ML-HSE06 gives C7H13Cl2N3ONi in P-1, no. 2 a predicted band-gap energy of 4.6 eV.
ML-HSEsol gives K2ZnCo2Te5 in P21/m a predicted band-gap energy of 0.7 eV.
ML-HSE06 predicts that Ag6GeF12 in R-3 has a predicted band-gap energy of 0.0 eV.
ML-HSE06 predicts that In2SrI2F2 in C2/m, no. 12 has a predicted band-gap energy of 2.7 eV.
ML-HSE06 gives Rh2VTi3 in Cmmm, no. 65 a predicted band-gap energy of 0.0 eV.
ML-HSE06 predicts that LuMnO5B in P-1, no. 2 has a predicted band-gap energy of 3.1 eV.
ML-HSE06 gives cesium magnesium chloride in R-3m, no. 166 a predicted band-gap energy of 6.6 eV.
ML-HSE06 predicts that MnC2O4 in C2/c, no. 15 has a predicted band-gap energy of 4.4 eV.
ML-HSE06 predicts that CsLuN4H8 in C2/c, no. 15 has a predicted band-gap energy of 4.1 eV.
ML-HSE06 predicts that Au6PdBa2Si in R-3m, no. 166 has a predicted band-gap energy of 0.0 eV.
ML-HSEsol gives Be7Ni16AgGe8Te32 in P1, no. 1 a predicted band-gap energy of 0.3 eV.
ML-DD-RSH-CAM predicts that C2H7N7O in P21/c, no. 14 has a predicted band-gap energy of 7.5 eV.